Estimated by a model fitted to DFT

Within estimated r2SCAN+rVV10, Li(110) deposited on MgGa2O4(001) (remark: this method failed a lab check: a work of adhesion's change between two substrates) is found to have an interfacial cleavage energy of 1.5 J/m². Fd-3m ZnAl2O4(110) on F-43m GaP(110) was studied in estimated r2SCAN+rVV10, where its work of separation (WoS) equals 1.2 J/m². Within estimated r2SCAN+rVV10, the CaF2(110)/Ca3AsN(100) interface is found to have a work of separation (WoS) of 1.2 J/m². Within estimated r2SCAN+rVV10, the YRh2(110)/tetragonal MoO2(100) interface is found to have a work of separation (WoS) of 2.8 J/m². Within estimated r2SCAN+rVV10, the CaS(100)/Cu2HgGeS4(110) interface is found to have a work of separation (WoS) of 0.6 J/m². the ZrSiO4(110)/KH(110) interface was studied in estimated r2SCAN+rVV10, where its work of separation (WoS) equals 0.4 J/m². the Ta5N6(0001)/AuSn(10-11) interface was studied in estimated r2SCAN+rVV10, where its work of separation (WoS) equals 2.2 J/m². Fm-3m LaH2(111) on P63/mcm Sc5Si3(0001) was studied in estimated r2SCAN+rVV10, where its work of separation (WoS) equals 1.6 J/m².